Ta10BeSi3B2 [Cmcm], (130) surface plane; an ML model of the study of adsorption in HSE06+D4 (starting from r2SCAN's structures); ΔE_ads of H (HSE06-D4): -1.43 eV